Neural-network predictions for real and hypothetical materials.

| crystal | space group | functional | electronic permittivity |
|---|---|---|---|
| Sn₂Sr₆Ba₃Se₃O₉ | C2/m, no. 12 | ML-r²SCAN and r²SCAN+rVV10 | 4.54 |